Learned estimates of DFT results for real and hypothetical materials (not simulated directly):

Calculations on the (10-11) face of Sc2Al2C3 (No. 166) with ML-DFT (r2SCAN) yield an ionization energy of 3.60 eV.

With ML-DFT (PBEsol), we obtain for the (120) face of HfTaN3 (No. 31) an ionization energy of 5.57 eV.

Calculations on the (001) face of MgHg2CdS4 (No. 121) with ML-DFT (r2SCAN) yield an ionization energy of 6.18 eV.

With ML-DFT (r2SCAN), we obtain for the (103) face of PbMgGeS4 (No. 82) an ionization energy of 6.17 eV.

Calculations on the (101) surface of Cd3(YO3)2 (Pnnm) with ML-DFT (r2SCAN) yield an ionization energy of 5.29 eV.

Calculations on the (010) face of Li2HgGeO4 (No. 42) with ML-r2SCAN+rVV10 yield an ionization energy of 6.47 eV.

With ML-DFT (r2SCAN), we obtain for the (10-1) face of Cs2SnW3O12 (No. 5) an ionization energy of 6.61 eV.

Calculations on the (100) face of spinel Ni2GeO4 with ML-DFT (r2SCAN) yield an ionization energy of 6.70 eV.

With ML-r2SCAN+rVV10, we obtain for the (010) face of K5TaSeS4 (No. 36) an ionization energy of 3.63 eV.

Calculations on the (210) face of Ba12Gd3Ho4Pa3O30 (No. 225) with ML-DFT (r2SCAN) (remark: 4f levels left out) yield an ionization energy of 3.52 eV.

With ML-DFT (r2SCAN), we obtain for the (001) face of BiTeCl (No. 129) an ionization energy of 6.24 eV.

Calculations on the (110) surface of Sr2CaP2 (Cmc21) with ML-r2SCAN+rVV10 yield an ionization energy of 3.36 eV.